Rough figures, taken from calculations and perturbed at random

With approximate DFT-HSE06, we obtain for Li on Zn's site next to Li on Zn's site in zinc-blende ZnSe in F-43m a (0/2−) CTL above the VBM of 0.55 eV.
Calculations on In$_{\mathrm{i}}$ migration in La$_{2}$O$_{3}$ in P$\bar{3}$m1 (hexagonal, q=+1) with approximate DFT-r2SCAN yield a (0 0 1) in-plane migration barrier of 0.79 eV.
Calculations on Ti$_{\mathrm{i}}$ migration in HfO$_{2}$ in Pca2$_{1}$ (polar orthorhombic, q=+2, unpaired electrons: 2) with approximate DFT-r2SCAN (remark: r2SCAN's barrier changed by +0.40 eV from the smaller supercell to the larger, so it may not be converged in the cell's size; If the spin changes on the way, to 0 unpaired electrons, the barrier in r2SCAN could be as low as 2.57 eV) yield a migration barrier E$_{m}$ in the [0 0 1] direction of 2.54 eV.
Calculations on N on C's site next to P on Si's site in 3C-SiC in F-43m with approximate DFT-HSE06 yield a pair binding energy ((N$_{\mathrm{C}}$-P$_{\mathrm{Si}}$)$^{0}$ formed from N$_{\mathrm{C}}^{1+}$ + P$_{\mathrm{Si}}^{1+}$ + 2 e⁻, > 0 is attractive) of -1.06 eV.
Calculations on a H$_{\mathrm{i}}$-Be$_{\mathrm{B}}$ pair in cubic BAs in F$\bar{4}$3m with approximate DFT-HSE06 yield a (0/2−) CTL above the VBM of 1.51 eV.
Calculations on Al-vacancy-assisted migration of Al-site Y in Al$_{2}$O$_{3}$ in C2/m (θ-phase, q=-3) with approximate DFT-r2SCAN yield a migration barrier E$_{m}$ in the [0 1 0] direction of 3.1 eV.
With approximate DFT-HSE06, we obtain for a F$_{\mathrm{i}}$-N$_{\mathrm{O}}$ pair in bixbyite In$_{2}$O$_{3}$ in Ia$\bar{3}$ (remark: N_O–F_i(+1) can rearrange into a lower defect; the host may rearrange around N_O–F_i(+1); N_O–F_i can rearrange into a lower defect; F_i can rearrange into a lower defect) a pair binding energy (E$_{F}$ = E$_{v}$ + E$_{g}$/2, > 0 is attractive) of 1.33 eV.
Calculations on an Y$_{\mathrm{Hf}}$-W$_{\mathrm{Hf}}$ pair in HfZrO$_{4}$ in Pc (ordered arrangement of the alloy atoms) with approximate DFT-HSE06 yield a pair binding energy ((W$_{\mathrm{Hf}}$-Y$_{\mathrm{Hf}}$)$^{0}$ formed from W$_{\mathrm{Hf}}^{1+}$ + Y$_{\mathrm{Hf}}^{1-}$, > 0 is attractive) of 0.6 eV.
With approximate DFT-HSE06, we obtain for a H$_{\mathrm{i}}$-V$_{\mathrm{Ti}}$ pair in antiferrodistortive SrTiO$_{3}$ (remark: sensitive to the host's soft mode; the perfect host can distort, which the reference lacks; the host may rearrange around v_Ti–H_i(+1)) a (1+/3−) CTL above the VBM of 0.73 eV.
With approximate DFT-HSE06, we obtain for a Hf$_{\mathrm{Al}}$-Ge$_{\mathrm{Al}}$ pair in wurtzite AlN a pair binding energy (n-type limit, E$_{F}$ = E$_{c}$, > 0 is attractive) of 1.41 eV.
Calculations on C on S's site next to a vacancy of W in 2H-WS2 in P63/mmc with approximate DFT-HSE06 yield a pair binding energy ((C$_{\mathrm{S}}$-V$_{\mathrm{W}}$)$^{1-}$ formed from C$_{\mathrm{S}}^{0}$ + V$_{\mathrm{W}}^{1-}$, > 0 is attractive) of 1.13 eV.
Calculations on a H$_{\mathrm{i}}$-Sr$_{\mathrm{Zr}}$ pair in monoclinic ZrO$_{2}$ with approximate DFT-HSE06 (remark: the host may rearrange around Sr_Zr–H_i(+2); a lower state of Sr_Zr–H_i(+2) may be missing; the host may rearrange around Sr_Zr–H_i(+1)) yield a (2+/1+) CTL above the VBM of 0.59 eV.
Calculations on a V$_{\mathrm{P}}$-Te$_{\mathrm{P}}$ pair in 3C-GaP with approximate DFT-HSE06 (remark: Te_P–v_P can rearrange into a lower defect; v_P can rearrange into a lower defect) yield a pair binding energy ((Te$_{\mathrm{P}}$-V$_{\mathrm{P}}$)$^{2+}$ formed from Te$_{\mathrm{P}}^{1+}$ + V$_{\mathrm{P}}^{1+}$, > 0 is attractive) of -0.09 eV.
With approximate DFT-HSE06, we obtain for F$_{\mathrm{i}}$ migration in SiGe in F$\bar{4}$3m (ordered zinc-blende, q=+1) (remark: At the lowest form or the saddle a carrier is only weakly bound, and spreads over much of the supercell) a barrier to long-range migration in three dimensions of 1.35 eV.
With approximate DFT-HSE06, we obtain for a V$_{\mathrm{Ga}}$-As$_{\mathrm{Ga}}$ pair in zinc-blende GaAs in F$\bar{4}$3m (remark: As_Ga–v_Ga can rearrange into a lower defect; v_Ga can rearrange into a lower defect) a pair binding energy (neutral defects, > 0 is attractive) of 1.39 eV.
Calculations on Hf migration by the interstitial mechanism in LaAlO3 in R-3c (rhombohedral, charge +4) with approximate DFT-r2SCAN (remark: In r2SCAN a form with the displaced host atom further from the guest, or the host further rearranged, lies up to 0.5 eV below the lowest compact form) yield a barrier to long-range migration in three dimensions of 3.33 eV.
With approximate DFT-HSE06, we obtain for Bi on Si's site next to interstitial Cl in diamond cubic Si in Fd-3m a pair binding energy ((Bi$_{\mathrm{Si}}$-Cl$_{\mathrm{i}}$)$^{0}$ formed from Bi$_{\mathrm{Si}}^{0}$ + Cl$_{\mathrm{i}}^{0}$, > 0 is attractive) of 0.36 eV.
With approximate DFT-HSE06, we obtain for S on C's site next to S on C's site in C in Fd-3m a pair binding energy ((S$_{\mathrm{C}}$-S$_{\mathrm{C}}$)$^{0}$ formed from S$_{\mathrm{C}}^{0}$ + S$_{\mathrm{C}}^{0}$, > 0 is attractive) of 1.6 eV.
Calculations on Al on Ge's site next to P on Ge's site in α-quartz GeO2 in P3121 with approximate DFT-HSE06 yield a pair binding energy ((Al$_{\mathrm{Ge}}$-P$_{\mathrm{Ge}}$)$^{0}$ formed from Al$_{\mathrm{Ge}}^{1-}$ + P$_{\mathrm{Ge}}^{1+}$, > 0 is attractive) of 1.02 eV.
Calculations on Co$_{\mathrm{i}}$ migration in ZnO in P6$_{3}$mc (wurtzite, q=+2, unpaired electrons: 3) with approximate DFT-r2SCAN yield a (0 0 1) in-plane migration barrier of 0.45 eV.
With approximate DFT-HSE06, we obtain for N$_{\mathrm{i}}$ migration in LiTaO$_{3}$ in R3c (rhombohedral, q=+3) a (0 0 1) in-plane migration barrier of 0.93 eV.
With approximate DFT-HSE06, we obtain for F on O's site next to Fe on Ga's site in beta-Ga2O3 in C2/m a pair binding energy ((F$_{\mathrm{O}}$-Fe$_{\mathrm{Ga}}$)$^{2+}$ formed from F$_{\mathrm{O}}^{1+}$ + Fe$_{\mathrm{Ga}}^{1+}$, > 0 is attractive) of -0.1 eV.
With approximate DFT-HSE06, we obtain for a V$_{\mathrm{Ge}}$-B$_{\mathrm{Ge}}$ pair in diamond-cubic Ge a pair binding energy (neutral defects, > 0 is attractive) of 0.3 eV.
With approximate DFT-HSE06, we obtain for a H$_{\mathrm{i}}$-N$_{\mathrm{O}}$ pair in zircon-type HfSiO$_{4}$ (remark: N_O–H_i(+6) may not be converged; the host may rearrange around N_O–H_i(+6); N_O(+5) may not be converged; the host may rearrange around N_O(+5)) a pair binding energy ((N$_{\mathrm{O}}$-H$_{\mathrm{i}}$)$^{6+}$ formed from N$_{\mathrm{O}}^{5+}$ + H$_{\mathrm{i}}^{1+}$, > 0 is attractive) of -1 eV.
Calculations on N migration by the vacancy mechanism in InGaAs2 in P-4m2 (ordered zinc-blende, on As's site, paired with a vacancy of As, charge +1) with approximate DFT-r2SCAN yield a migration barrier E$_{m}$ in the [1 0 0] direction of 2.18 eV.
With approximate DFT-HSE06, we obtain for a Li$_{\mathrm{Zn}}$-F$_{\mathrm{O}}$ pair in InGaZnO$_{4}$ in P2/m (ordered arrangement of the alloy atoms) a (2+/1+) CTL above the VBM of 0.56 eV.
With approximate DFT-HSE06, we obtain for Si on B's site next to Si on B's site in h-BN in P63/mmc a (1+/0) CTL above the VBM of 2.05 eV.
Calculations on an Y$_{\mathrm{Zr}}$-Al$_{\mathrm{Si}}$ pair in zircon (ZrSiO$_{4}$) with approximate DFT-HSE06 yield a (1−/2−) CTL above the VBM of 1.06 eV.
Calculations on Ti$_{\mathrm{Mg}}$ in rock-salt MgO with approximate DFT-HSE06 yield a (2+/1+) CTL below the CBM of 3.7 eV.
Calculations on B$_{\mathrm{i}}$ migration in CdTe in F$\bar{4}$3m (zinc-blende, q=+1) with approximate DFT-HSE06 yield a barrier to long-range migration in three dimensions of 0.62 eV.
Calculations on a F$_{\mathrm{O}}$-F$_{\mathrm{O}}$ pair in bixbyite Sc$_{2}$O$_{3}$ with approximate DFT-HSE06 yield a (2+/0) CTL above the VBM of 5.45 eV.
With approximate DFT-HSE06, we obtain for a B$_{\mathrm{Si}}$-Al$_{\mathrm{Si}}$ pair in alpha-quartz SiO$_{2}$ in P3$_{2}$21 (remark: the host may rearrange around Al_Si–B_Si(0)) a (0/1−) CTL above the VBM of 2.53 eV.